Estimates, from a fitted model

ML-estimated band gap energy [eV]
Na$_{0.53}$K$_{0.47}$Ag$_{2}$PS$_{4}$ 2.9
As$_{0.1}$P$_{0.9}$ 0.39
cubic BeTm$_{2}$Se$_{4}$ (#227) 2.1
Rb2LiYBr6 5.6
Yb$_{2}$Zr$_{3}$Pt$_{9}$Ag$_{6}$Se$_{21}$ 0.60
Ba$_{10}$Ge$_{16}$(B$_{2}$O$_{17}$)$_{3}$ 5.1
Ge$_{0.33}$Sn$_{0.67}$Te 0.41
AgSb$_{5}$Se$_{8}$ 0.9
NdFe3O6 1.9
LaSe$_{0.72}$O$_{1.28}$ 1.9
MgAg$_{2}$SnO$_{4}$ 2.5
In8S3.77Te11.23 1.2
Ba$_{1.97}$Nb$_{2}$O$_{15}$Se$_{4}$Sr$_{0.03}$ 3.8
K$_{6}$V$_{3.2}$Nb$_{0.8}$S$_{22}$ 1.6
BeSiAg$_{2}$S$_{4}$ 3.5
Sc$_{2}$TlSiAgS$_{6}$ 2.1
GaGd4S9P 2.5
orthorhombic Mg$_{2}$Ge$_{0.2}$Si$_{0.8}$Se$_{4}$ (#62) 2.5
BaZrV$_{2}$O$_{8}$ 3.0
RbBaPSe$_{4}$ 2.8
ZnSe0.02S0.98 3.6
SrNb2As2O11 3.3
TeI$_{2}$ 1.5
Cs3TlCl6 3.4
Dy$_{6}$Mn(SiCl$_{7}$)$_{2}$ 2.1
Rb$_{2}$PtI$_{2}$Br$_{4}$ 1.5
Ga$_{0.1}$Si$_{0.9}$ 1.0
GaCuHg$_{2}$S$_{4}$ 1.1
trigonal Cs$_{3}$Bi$_{0.3}$Sb$_{1.7}$Br$_{9}$ (#164) 2.5
Li$_{2}$PdCl$_{6}$O$_{18}$ 3.0
Lu$_{0.9}$O$_{4}$Tb$_{0.1}$V 3.7
Cs$_{2}$PdBr$_{5.82}$Cl$_{0.18}$ 1.6